Approximate values from a learned model for possibly hypothetical materials (not first-principles results).

With ML-PBEsol, we obtain for InPdZr2 (Cmme, No. 67) a heat of formation of -0.48 eV atom⁻¹.

Calculations on an indium-on-strontium antisite in In2SrSe4 (Fddd, No. 70) with ML-DD-RSH-CAM (remark: further charges may be stable) yield a (1+/0) donor level above the valence band of 1.26 eV.